Approximate values from a learned model (not first-principles results):

According to ML-r2SCAN, Ag5Au3Se4 [P1] has an electronic contribution to the dielectric constant from r2SCAN of 10.5.

According to ML-r2SCAN and HSE06, Bi12GeO20 [I23] has an electronic contribution to the dielectric constant of 5.31.

According to ML-r2SCAN, AlB3As4Se3O9 [P-3] has an electronic contribution to the dielectric constant from r2SCAN of 4.17.

According to ML-r2SCANh, Ca3MnN3 [Cmcm] has an electronic contribution to the dielectric constant of 6.46.

According to ML-r2SCAN, BeZn2Cd2S5 [Pmc21] has an electronic contribution to the dielectric constant of 5.35.

According to ML-r2SCAN, K2Pb2Se3 [P-1] has an electronic contribution to the dielectric constant from r2SCAN of 6.34.

According to ML-HSE06, BaLaAuSe3 [P21/m] has an electronic contribution to the dielectric constant of 6.72.

According to ML-HSE06, Ca3Te3V [R-3] has an electronic contribution to the dielectric constant of 6.73.

According to ML-r2SCANh, SrPbTi2O6 [Amm2] has an electronic contribution to the dielectric constant of 5.13.

At the ML-HSE06 level, La3MnFeS7 [P63] shows an electronic contribution to the dielectric constant of 6.65.

At the ML-r2SCAN level, Na2Li4TaNb3As2O12 [P-1] shows an electronic contribution to the dielectric constant from r2SCAN of 5.69.

According to ML-r2SCAN+U and HSE06, Fe7O4(PO4)4 [P-1] has an electronic contribution to the dielectric constant of 4.09.